Learned estimates of DFT results

MgFeOSe [#62] by ML-DFT-r2SCAN => effective mass of a hole (m*h) 13.4 m0
La₂HfO₅ [#14] by ML-DFT-r2SCAN => effective mass of a hole (m*h) 4.1 m0
VTiO₃ [#14] by ML-r²SCAN+U => effective mass of a hole (m*h) 10.1 m0
Ca4(O2)F6 [C2/m] by ML-r²SCAN+rVV10 => effective mass of a hole (m*h) 11.3 m0
La2MgNiO6 [R-3] by ML-r²SCAN+U+rVV10 => effective mass of a hole (m*h) 2.51 m0
TiGeO₄ [#82] by ML-DFT-r2SCAN => effective mass of a hole (m*h) 6.2 m0
MgCaNBr [#160] by ML-DFT-r2SCAN => effective mass of a hole (m*h) 5.2 m0
Ge₆Se₂SO₂₁ [#8] by ML-r²SCAN+rVV10 => effective mass of a hole (m*h) 10.1 m0
GaTiOF₅ [#1] by ML-DFT-r2SCAN => effective mass of a hole (m*h) 7.6 m0
ordered FrI₀.₆Br₀.₄ [#12] by ML-r²SCAN+rVV10 => effective mass of a hole (m*h) 4.6 m0
SrGa₂HfO₆ [#148] by ML-DFT-r2SCAN => effective mass of a hole (m*h) 3.4 m0
Pu(IO₃)₄ [#12] by ML-r²SCAN+rVV10 => effective mass of a hole (m*h) 9.1 m0
Na2CaI2Br2 [C2/m] by ML-r²SCAN+rVV10 => effective mass of a hole (m*h) 1.73 m0
RbNa₃SnO₄ [#88] by ML-DFT-r2SCAN => effective mass of a hole (m*h) 14.3 m0
Gd₂MoW₃O₁₅ [#129] by ML-r²SCAN+U => effective mass of a hole (m*h) 9.7 m0
ordered Sr₀.₂₅Ca₀.₇₅SiSe₂O₈ [#2] by ML-DFT-r2SCAN => effective mass of a hole (m*h) 11.4 m0